Estimates from a network trained on simulations for real and hypothetical materials (not first-principles results):

ML-r2SCAN+rVV10 run on rhombohedral AcOPZn [R3m] finished: formation energy = -2.04 eV per atom
ML-r2SCAN+rVV10 with HSE06 band edges run on film of P4/nmm CaHCl(001) on Fm-3m CsF(100), coincidence cell 2 finished: valence offset (film less substrate) = -0.33 eV
ML-r2SCAN and r2SCAN+rVV10 run on orthorhombic CuLuS2 [Pnma] finished: static dielectric constant = 13.8
ML-r2SCAN+rVV10 with HSE06 band edges run on orthorhombic MgSe2Zn [Pmn2_1], Na_Mg defect, at the chemical potential limit most favorable to the defect (remark: further charges may be stable) finished: formation energy with Fermi level in mid gap = 0.32 eV
ML-r2SCAN+rVV10 run on monoclinic HgTe2Zn [Cm] (remark: without LO-TO splitting) finished: highest zone-center phonon = 175 cm⁻¹
ML-r2SCAN+rVV10 run on tetragonal AlInLi2Te4 [I-4] finished: electron effective mass = 0.53 electron masses
ML-r2SCAN run on WCoRuIr [Fmmm] finished: estimated band gap = 0.00 eV
ML-r2SCAN+rVV10 run on orthorhombic Ba2Bi2Ca [Cmc2_1] finished: bulk modulus = 26.0 GPa